At the ML-r2SCAN meta-GGA level, the (101) surface plane of monoclinic OTa₄ (C2/m, #12) shows a surface energy per unit area of 2.24 J/m^2.
According to ML-DFT (PBEsol), the (001) surface plane of tetragonal Co₄₇Ga₁₆Sb₂Ta₄ (P4/nmm, #129) has a surface energy per unit area of 0.58 J/m^2.
At the ML-r2SCAN meta-GGA level, the (112̄0) surface plane of hexagonal As₂BaGaIn (P6₃mc, #186) shows a surface energy per unit area of 0.57 J/m^2.
At the ML-r2SCAN meta-GGA level, the (001) surface plane of tetragonal CdMg₂P₃Pt₇ (I4̄m2, #119) shows a surface energy per unit area of 1.16 J/m^2.